# Predictions of a model fitted to DFT for known or invented materials (not calculations)

Task: estimate the ML-r2SCAN result for a-W40Al17Si43 (at.%) (remark: a learned potential made the glass).
Answer: density 10.16 g/cm³

Task: estimate the ML-r2SCAN result for Co54Ni28Mo18 metallic glass (at.%) (remark: a learned potential made the glass).
Answer: density 9.31 g/cm³

Q: What does ML-r2SCAN+rVV10 give for a-Si0.62Al0.3Y0.08O0.34N0.98 (remark: a learned potential made the glass)?
A: The density is 3.24 g/cm³.

Q: What does ML-r2SCAN+rVV10 give for amorphous In30Mg16S44Te10 (remark: a learned potential made the glass)?
A: The density is 4.53 g/cm³.

Q: What does ML-r2SCAN give for a-Ni40Co13Te47 (at.%) (remark: a learned potential made the glass)?
A: The density is 7.13 g/cm³.

Q: What does ML-r2SCAN+rVV10 give for a-(Y2O3)0.545(SiO2)0.374(La2O3)0.081 (remark: a learned potential made the glass)?
A: The density is 4.81 g/cm³.

Task: estimate the ML-r2SCAN+rVV10 result for amorphous Zn55Zr35In10 oxide (remark: a learned potential made the glass).
Answer: density 5.67 g/cm³

Task: estimate the ML-r2SCAN+rVV10 result for a-Ga₂O₃-TeO₂-WO₃-ZnO (molar ratio 17.6:35.3:23.5:23.5) (remark: a learned potential made the glass).
Answer: density 5.56 g/cm³